Estimates for ideal, clean interfaces

orthorhombic Cr₃C₂(001)/cubic ZnAl₂O₄(100) by ML-estimated r²SCAN+rVV10 (remark: this method failed a lab check: work of separation) → work of separation 3 J m⁻²